Values estimated by a neural network for real and hypothetical materials (not first-principles results):

## SrCoF6 (P-1)
ML-r2SCAN+U results
hole effective mass mp*: 6.3 m_0

## KSr(CO3)F (P-6m2)
ML-r2SCAN results
hole effective mass mp*: 2.29 m_0

## CsK4NbAgBr10 (Cmcm)
ML-HSE06 with spin-orbit coupling where it matters, averaged at 300 K results
HSE06 mean hole effective mass mh*: 6.2 m_0

## KSbO3 (Fd-3m)
ML-r2SCAN results
hole effective mass mp*: 3.8 m_0

## Nb₂Te₃O₁₁ (P2₁2₁2, #18)
ML-r2SCAN results
hole effective mass mp*: 3.4 m_0

## ScInSnCl6 (P312)
ML-r2SCAN+rVV10 results
hole effective mass mp*: 1.42 m_0

## Hg₄SiO₄ (Cc, #9)
ML-r2SCAN+rVV10 results
hole effective mass mp*: 1.04 m_0

## MgSiAsP (Cc, #9)
ML-r2SCAN+rVV10 results
hole effective mass mp*: 0.47 m_0

## C₄H₈BrNO₂ (P2₁2₁2₁, #19)
ML-r2SCAN+rVV10 results
hole effective mass mp*: 8.3 m_0

## InKRb₂Cl₆ (P2₁, #4)
ML-r2SCAN+rVV10 results
hole effective mass mp*: 10.9 m_0

## Mn2NbO3(SbO4) (P4/mbm)
ML-r2SCAN+U results
hole effective mass mp*: 4.6 m_0

## NbInLiN₃ (C2/c, #15)
ML-r2SCAN results
hole effective mass mp*: 0.88 m_0